Surrogate-model predictions

compound, space group, system, functional, pair binding energy at total charge +2 [eV]
HfZrO4, Pc, "Sr on Hf's site next to W on Zr's site, an ordered alloy", estimated HSE06, 0.39